Estimates, from a fitted model

Columns: ML-estimated band gap E_g [electronvolts]; ML-estimated room-temperature thermal conductivity [W/(m K)]; ML-estimated elastic modulus E [GPa]
HoTlSe2 [R-3m, no. 166], 1.52, 1.13, 61
K2Nd2As2Se9, 1.66, 0.78, 31.1
MgGaGeN3, 3.73, 16.6, 236
Mn2ScBiO6, 1.16, 2.07, 171
Pb0.92S0.08HfO3, 3.53, 1.74, 152
Bi0.92Cr0.08Mg2O6As [Cmcm, no. 63], 3.31, 2.26, 113
CrGaSeS2 [Cmc21, no. 36], 1.57, 2.57, 63
Tl2GePd3S6, 1.65, 1.32, 34.8
YbInHgSe4, 1.47, 0.91, 42.2
CuNbN1.85O0.15, 1.39, 6.2, 181
InMnHgO3, 1.81, 2.80, 97
LiEuAsSe4, 1.32, 0.97, 35.4
LiYTe3O8, 3.87, 1.33, 65
CsP3H2O9, 7.56, 1.50, 34.9
CdSi0.7Ge0.3As2, 1.21, 3.01, 82
NbCuS3, 1.07, 1.79, 59
GeSe0.5S1.5, 2.84, 3.21, 28.1
Cs2HfBr6, 4.20, 0.54, 17.6
Cd4GeS6Ni0.0025Co0.0025, 2.50, 1.63, 51
Ga0.01Cd0.99Sb0.01S0.99, 2.41, 8.3, 47.3
TeS2, 1.82, 1.79, 30.1
Cr0.068In0.14Ga1.52Fe0.272O3 [C2/m, no. 12], 3.00, 5.6, 202
Tm2CO5, 5.82, 2.59, 150
Na0.75Li0.25NiO2, 0.66, 5.3, 145
NaZn0.2Co0.8PO4, 3.88, 2.18, 93
Y0.5Eu0.5TbV2O8, 3.23, 5.5, 127
TmSiSe, 0.80, 10.1, 110
Ga0.91Sb1.09Te0.015, 0.64, 9.2, 75
Pb0.81Ge0.19S, 1.38, 0.61, 44.8
Mn4CdSe4O, 2.31, 1.80, 42.5
AlTlBr4 [Pnma], 4.54, 0.427, 12.7
Li4Ge3B6Se14, 2.27, 2.37, 39.5